Output of a DFT surrogate for known or invented materials.

1. LuFeO₃ (Pnma): ML-r²SCAN+U and HSE06 optical dielectric constant 5.00
2. Ca₉Sc₂Cr₃InO₁₈ (R-3c): ML-r²SCAN+U and HSE06 static k value 14.4
3. C₁₂H₁₃N₃O (P-1): ML-r²SCAN+U and HSE06 static k value 3.90
4. SrZrO₃/SrSnO₃ heterojunction on a (001) SrTiO₃ substrate: an ML model of a dielectric-dependent hybrid with spin–orbit coupling (remark: this method failed a lab check) conduction band offset of SrSnO₃ with respect to SrZrO₃ -1.56 eV
5. C₉H₁₈O₅ (P2₁): ML-r²SCAN+rVV10 estimated electronic band gap 5.72 eV
6. C₂H₅N₁₁O₂ (P-1): ML-r²SCAN+rVV10 estimated electronic band gap 3.16 eV
7. K2PuS3 (C2/m), (001) surface: ML-r²SCAN+rVV10 ionization potential (IP) 3.11 eV
8. a-Sn₀.₈Si₀.₂O₂ deposited on MoTe₂ monolayer: ML-r²SCAN with hybrid band edges (remark: a learned potential made the glass; this method failed a lab check) conduction-band offset ΔEc (Sn₀.₈Si₀.₂O₂ minus MoTe₂) -1.31 eV
9. Pd (111) on a Li-ended γ-LiAlO2-structured LiAlO₂ (101) substrate: ML-r²SCAN+rVV10 with HSE06 band edges electron Schottky barrier 3.38 eV
10. TlAlSe₂ (R32): ML-r²SCAN+rVV10 elastic shear modulus 13.6 GPa
11. Al7InSi16Pt8Se8 (C2/m): ML-r2SCAN K0 79 GPa
12. a-Si₃₇C₅₃H₁₀ (at.%, mass density 2.365 g cm⁻³): ML-r²SCAN+rVV10 (remark: a learned potential made the glass) formation energy per atom (E_form) 0.30 eV atom⁻¹
13. BaGe₂P₂ (P4₂mc), temperature: 300: ML-r2SCAN average LTC at 300 K excluding isotope scattering, from r2SCAN Boltzmann transport calculations 2.03 W/(m K)
14. a-Ge₂₃Sb₆₅Te₁₂: an ML model of a learned potential ρ 5.79 g cm⁻³
15. KLi₆RuO₆ (R-3m): ML-r²SCAN and HSE06 static k value 10.0
16. Mg2HgTe3 (Cmc21): ML-r²SCAN+rVV10 (remark: without LO-TO splitting) top zone-centre optical mode 260 cm^-1
17. Ca₂AsF (P2₁/c), As-site vacancy: ML-DD-RSH-CAM (remark: further charges may be stable) charge-state transition level (1+/0) referenced to the VBM 2.34 eV
18. PtGe₂ (010) (Pnnm) on a SiO₂ (001) (P4₁2₁2) substrate: ML-r²SCAN+rVV10 with HSE06 band edges (remark: this method failed a lab check) electron Schottky barrier 3.53 eV
19. amorphous Ge48Bi43La9 oxide: ML-r²SCAN+rVV10 (remark: a learned potential made the glass) ρ 6.54 g cm⁻³
20. a-Si₀.₈₁Sc₀.₁₄Ti₀.₀₅O₁.₀₂₆N₀.₆₀₃: ML-r2SCAN (remark: a learned potential made the glass) formation energy per atom (ΔEf) -2.25 eV atom⁻¹
21. NbSb₂ (001) (C2/m) on a BaAu₂P₄ (111) (Fddd) substrate, coincidence cell 3: ML-r²SCAN+rVV10 with HSE06 band edges (remark: this method failed a lab check) electron Schottky barrier 0.39 eV
22. BaGeO₂(CN₂) (Cm): ML-PBE0 static k value 8.0
23. (20-1) Cs₂TiTe₂S surface (C2/m): ML-r²SCAN+rVV10 E_surf 0.20 J/m²
24. film of SnO₂ (110) (P4₂/mnm) on ScTaO₄ (010) (P2/c): ML-r²SCAN+rVV10 with HSE06 band edges valence band offset of SnO₂ with respect to ScTaO₄ -0.19 eV
25. Ti2TaNbO8 (P1), at 300 K: ML-r²SCAN+U κ_lat without phonon-isotope scattering 7.4 W/(m K)
26. Na5Sn2 (R-3m): ML-r²SCAN+rVV10 formation enthalpy -0.22 eV atom⁻¹
27. Ca₂GeO₄ (100) (Pnma) with a NiB (110) (Cmcm) overlayer: ML-r²SCAN+rVV10 (remark: this method failed a lab check) W_sep 1.27 J/m²
28. YSe on β-Ga2O3(001): ML-r2SCAN interfacial energy per unit area (γ_int) -2.96 J/m²
29. amorphous 76.3ZnO·16.1SnO₂·7.5Ta₂O₅: ML-r²SCAN+rVV10 (remark: a learned potential made the glass) elastic modulus 102 GPa
30. CdMgSi2Sb4 (I-4), (100) surface, from the bulk band edges: ML-HSE06 ionization potential (IP) 5.02 eV
31. DyPtSb (F-43m), Sb-site vacancy: ML-DD-RSH-CAM (remark: further charges may be stable; 4f levels left out) charge-state transition level (1+/0) referenced to the VBM 0.19 eV
32. Ca(ClO₄)₂·4H₂O (P-1): ML-r²SCAN+rVV10 elastic shear modulus 10.0 GPa